# ML estimates (not first-principles results)

Formula  Symmetry  Method  Estimated band gap [eV]
Sb2Te  P-3m1, trigonal  ML-r2SCAN  0.00
Y12ZnGa3Pb2  P4/nbm, tetragonal  ML-r2SCAN  0.00
NaLaO4  C2/m, monoclinic  ML-r²SCAN+U  3.33
BiIn3Se6  Pnma  ML-r²SCAN+rVV10  1.29
Li2RuNbO6  R3, rhombohedral  ML-r2SCAN  1.12
C7H4Re3OLi  Cc  ML-r²SCAN+rVV10  1.61
AcNiIrGa2  P4/nmm, tetragonal  ML-r2SCAN  0.00
Ni2GeGa3  P4/mmm, tetragonal  ML-r2SCAN  0.00